Output of a DFT surrogate for known or invented materials:

We ran ML-r2SCAN with HSE06 band edges on ZrB12 on Si(110), with segregated Al (remark: this method failed a lab check) and found that its p-SBH is 0.7 eV.
We ran ML-r2SCAN with HSE06 band edges on the diamond(110)–YAg interface (remark: this method failed a lab check) and found that its p-SBH is 1.0 eV.
We ran ML-r2SCAN with HSE06 band edges on the diamond(001)–Ni₂Ge interface (remark: this method failed a lab check) and found that its p-SBH is 0.9 eV.
We ran ML-r2SCAN with HSE06 band edges on the Ge(110)–Nb₃Ge interface (remark: this method failed a lab check) and found that its p-SBH is 0.1 eV.
When the diamond(001)–Pd₃B interface is calculated with ML-r2SCAN with HSE06 band edges (remark: this method failed a lab check), the p-SBH is 0.9 eV.
We ran ML-r2SCAN with HSE06 band edges on the Ge(111)–AuCu interface (remark: this method failed a lab check) and found that its p-SBH is 0.0 eV.
When the ZnO(0001)–Ni₃Ge interface is calculated with ML-r2SCAN with HSE06 band edges (remark: this method failed a lab check), the p-SBH is 2.4 eV.
When the AlGaN₂(0001)–Ta₃Au interface is calculated with ML-r2SCAN with HSE06 band edges (remark: this method failed a lab check), the p-SBH is 3.0 eV.
We ran ML-r2SCAN with HSE06 band edges on the GaN(0001)–Ca₅Si₃ interface (remark: this method failed a lab check) and found that its p-SBH is 2.7 eV.
When the BAs(001)–NbAu₂ interface is calculated with ML-r2SCAN with HSE06 band edges (remark: this method failed a lab check), the p-SBH is 0.5 eV.
We ran ML-r2SCAN with HSE06 band edges on the Ge(001)–ScNiGa₂ interface (remark: this method failed a lab check) and found that its p-SBH is 0.3 eV.
We ran ML-r2SCAN with HSE06 band edges on Sc5Sn3 on H-terminated diamond(111) (remark: this method failed a lab check) and found that its p-SBH is 1.0 eV.